Estimates, from a fitted model

# ML-estimated volume per atom [Å³]
Sr5GaIr2O11 = 13.6
Al3MoZr4 = 19.2
CITa = 21
Si2Br = 25
CsF6Tm (Cmme) = 17.9
RbSe0.06S0.94F5 (#62) = 17.0
ReSi7H5I2O2 = 19.8
CsBeBiS3 = 27
SrLi3B7SO15 (#14) = 10.3
HgMgTe2 = 33
Ba2B5BrO9 = 13.4
PPtF9 = 13.2
WSb2 = 22
KMn2O4 = 12.9
SiNi2Au = 12.5
Cr3H9C18S3N9O16 (#148) = 14.3
Ho3Sn13Ir4 = 22
O6SrTeTi (#149) = 13.7
La2O5Te2Ti2 = 18.2
NaP3O8 = 12.8
Cs3Nb2SbSe11 = 32
SrNi10As6 (#62) = 13.9
La17P5Pb5O43 (Cm) = 15.6
HfK3Cu4Se6 = 23
PS2CsF2 = 25
SrTa2F12 = 14.5
B6Sn3Au20 (Fm-3m) = 16.0
CuH5Ba3NClO = 17.4
Sc6Cd3IS10 = 23
Ag3Sb11 = 28
H10C4NIF2 = 10.9
Li5Cr3Sn2Pb2F22 = 12.7